Values estimated by a neural network for possibly hypothetical materials

compound & space group & system & functional & result \\
\hline
Rb5InSe4 & Pbca & (001) surface & ML-r2SCAN+rVV10 & E_vac − E_VBM 3.37 eV \\
Sr3ZrSi2O9 & P-1 & - & ML-r2SCAN meta-GGA & formation enthalpy -3.39 eV per atom \\